Estimates for ideal, clean interfaces

Al<sub>3</sub>Sc(111) on an Al-terminated 211 MAX-type Nb<sub>2</sub>AlC(0001) substrate
functional: estimated r²SCAN+rVV10
remark: this method has passed no lab check, and failed one on pairs that react
work of separation: 2.59 J m-2

Ca(100) [Fm-3m]/ZrW<sub>2</sub>(111) [Fd-3m]
functional: estimated r²SCAN+rVV10
work of separation: 2.37 J m-2

Ti<sub>5</sub>Se<sub>4</sub>(100) [I4/m]/Nb<sub>3</sub>Si<sub>2</sub>(100) [P4/mbm]
functional: estimated r²SCAN+rVV10
work of separation: 1.72 J m-2

SrIn<sub>2</sub>P<sub>2</sub>(0001) [P6<sub>3</sub>/mmc]/TiS<sub>3</sub>(101) [P2<sub>1</sub>/m]
functional: estimated r²SCAN+rVV10
work of separation: 1.1 J m-2

Ta(110) [Im-3m]/NbB<sub>2</sub>(11-20) [P6/mmm]
functional: estimated r²SCAN+rVV10
work of separation: 5.01 J m-2

Ta<sub>2</sub>AlC(0001) [P6<sub>3</sub>/mmc]/HfSiO<sub>4</sub>(101) [I4<sub>1</sub>/amd]
functional: estimated r²SCAN+rVV10
remark: this method failed a lab check: work of separation
work of separation: 1.84 J m-2

P3121 BeF2(10-10) on P2/c ScTaO4(010)
functional: estimated r²SCAN+rVV10
work of separation: 1.6 J m-2

LaSb(100) [Fm-3m]/Ir(111) [Fm-3m]
functional: estimated r²SCAN+rVV10
work of separation: 2.79 J m-2

Cmcm NiB(111) on Pna21 MgSiN2(100)
functional: estimated r²SCAN+rVV10
remark: this method failed a lab check: work of separation
work of separation: 2.42 J m-2

Ni<sub>2</sub>B(110) [I4/mcm]/Zr<sub>5</sub>Al<sub>3</sub>C(0001) [P6<sub>3</sub>/mcm]
functional: estimated r²SCAN+rVV10
work of separation: 4.3 J m-2

FeSi(100) [P2<sub>1</sub>3]/CdZnTe<sub>2</sub>(001) [P-4m2] [zincblende (100)]
functional: estimated r²SCAN+rVV10
work of separation: 1.53 J m-2

Pm-3m YbIn(100) on Pm-3m PdCu3(110)
functional: estimated r²SCAN+rVV10
work of separation: 3.16 J m-2

rhombohedral RbLaS2(10-14) on a cubic C(110) substrate
functional: estimated r²SCAN+rVV10
work of separation: 0.86 J m-2

NbGe<sub>2</sub>(0001) [P6<sub>2</sub>22]/PbS(111) [Fm-3m]
functional: estimated r²SCAN+rVV10
remark: this method failed a lab check: work of separation
work of separation: 1.04 J m-2

Cr<sub>2</sub>AlC(0001) [P6<sub>3</sub>/mmc]/NiMnSb(111) [F-43m]
functional: estimated r²SCAN+rVV10
work of separation: 4.14 J m-2

P63/mmc Nb2GaC(0001) on Im-3m Na(110)
functional: estimated r²SCAN+rVV10
work of separation: 1.49 J m-2

Ru(10-11) [P6<sub>3</sub>/mmc]/Sr<sub>2</sub>Sn(101) [Pnma]
functional: estimated r²SCAN+rVV10
remark: this method failed a lab check: work of separation
work of separation: 2.5 J m-2

Sm<sub>2</sub>O<sub>2</sub>S(0001) [P-3m1]/Si<sub>3</sub>N<sub>4</sub>(0001) [P6<sub>3</sub>/m]
functional: estimated r²SCAN+rVV10
work of separation: 3.24 J m-2

Ag<sub>2</sub>ZnSnS<sub>4</sub>(001) [I-42m]/Bi<sub>2</sub>O<sub>3</sub>(10-1) [P2<sub>1</sub>/c]
functional: estimated r²SCAN+rVV10
work of separation: 0.62 J m-2

NdPt<sub>2</sub>(110) [Fd-3m]/TmMg(110) [Pm-3m]
functional: estimated r²SCAN+rVV10
work of separation: 3.36 J m-2

Pm-3m YPt3(110) on R-3m KNdS2(10-14)
functional: estimated r²SCAN+rVV10
remark: this method failed a lab check: work of separation
work of separation: 1.79 J m-2

Ta<sub>2</sub>Se(001) [P4/nmm]/InF<sub>3</sub>(10-14) [R-3c]
functional: estimated r²SCAN+rVV10
remark: this method failed a lab check: work of separation
work of separation: 0.63 J m-2

ScNi<sub>2</sub>(110) [Fd-3m]/ZrGeTe<sub>4</sub>(010) [Cmc2<sub>1</sub>]
functional: estimated r²SCAN+rVV10
remark: this method failed a lab check: work of separation
work of separation: 1.85 J m-2

Fm-3m Cu(111) on P63/mmc Hf2S(0001)
functional: estimated r²SCAN+rVV10
work of separation: 3.94 J m-2